Estimated by a model fitted to DFT

Re on Zn's site next to interstitial Li in wurtzite ZnO [P63mc] was studied in surrogate HSE06 (remark: shallow levels aren't counted), where its (3+/2+) defect level above the top of the valence band equals 1.47 eV.